Every entry in this file is a machine-learned estimate of what the listed functional would return, not a calculated or measured result. Some random noise has been added.

The ML-estimated HSE06 prediction for the neutral binding energy (referenced to the two isolated neutral defects, positive if pairing is favoured) of Si substituting for N as a nearest neighbour of Si at a site normally held by N in bulk hexagonal BN is 1.7 eV.
If you need the pairing energy (isolated neutral defects minus neutral pair, positive if bound) for the Au-on-Ti substitution and interstitial Pd in adjacent positions in the TiO2 (I41/amd) lattice, ML-estimated HSE06 gives 2.8 eV.
Within the ML-estimated HSE06 approximation, the neutral binding energy (referenced to the two isolated neutral defects, positive if pairing is favoured) for B at a site normally held by Cd and the S_Te substitutional defect in adjacent positions in the zinc-blende CdTe lattice takes the value 0.0 eV.
If ML-estimated HSE06 is used for As on the B sublattice and the Fe interstitial in adjacent positions in the cubic BN lattice, the resulting neutral-pair binding energy (positive when the pair is more stable than its separate neutral parts) is 1.1 eV.
The value we adopt for the ML-estimated HSE06 pair binding energy (energy of the isolated neutral defects minus that of the neutral pair) of Br occupying one Se site immediately neighbouring the C_i defect in zinc-blende ZnSe is about 1.70 eV.
Note that the ML-estimated HSE06 pairing energy (isolated neutral defects minus neutral pair, positive if bound) for a defect pair in 3C-SiC with a single Nb interstitial next to interstitial C is 2.3 eV.
This section concerns a defect pair in wurtzite ZnO with a single Cl atom replacing O next to the Pd_i defect (remark: all defects neutral), whose defect-pair binding energy in ML-estimated HSE06 is 0.1 eV.
For the Na interstitial next to one Al atom in place of a host In atom in zinc-blende InP, ML-estimated HSE06 gives the binding energy (neutral pair relative to its separate neutral parts, positive if bound) as 0.6 eV.
The value we adopt for the ML-estimated HSE06 binding energy (cost of moving the two defects far apart, all species neutral) of the 1NN complex of one Co atom in place of a host W atom with substitutional C on the W site in monolayer WS2 is 1.7 eV.
Turning to the 1NN complex of Be occupying one Al site with a single H interstitial in rhombohedral LaAlO3, the ML-estimated HSE06 pair binding energy (neutral charge states, negative if unbound) amounts to about 5.1 eV.
This section concerns the 1NN complex of a single Au atom replacing Ce with Te at a site normally held by O in fluorite CeO2, whose binding energy (energy released when two neutral defects form a neutral pair) in ML-estimated HSE06 is about 3.7 eV.
The ML-estimated HSE06 result for the pair dissociation energy (energy needed to split the neutral pair into isolated neutral defects) of N on the O sublattice directly beside a single Nb interstitial in wurtzite ZnO is about 2.61 eV.
Within the ML-estimated HSE06 approximation, the complex binding energy (sum of the two neutral formation energies minus that of the neutral pair) for Cl on the O sublattice paired with a single vanadium atom replacing Ge at nearest-neighbour distance in rutile GeO2 takes the value 0.93 eV.
Question: For a pair of adjacent defects in GaSb comprising substitutional O on the Sb site and the Ga vacancy, what is the pair binding energy (energy of the isolated neutral defects minus that of the neutral pair) in ML-estimated HSE06? Answer: 1.4 eV.
For the nearest-neighbour pair of C substituting for O and Sn at a site normally held by Al in θ-Al2O3, we find the ML-estimated HSE06 neutral complex binding energy to be about 3.10 eV.
Going by ML-estimated HSE06, the defect-pair binding energy (all species neutral, positive for attraction) for ZnTe with one S atom in place of a host Te atom sitting right next to vanadium at an interstitial site should be 0.5 eV.
Entry for one Zr atom in an interstitial position and a single Pt interstitial on neighbouring sites in GeO2 (P42/mnm): ML-estimated HSE06 neutral-state binding energy = 0.89 eV.
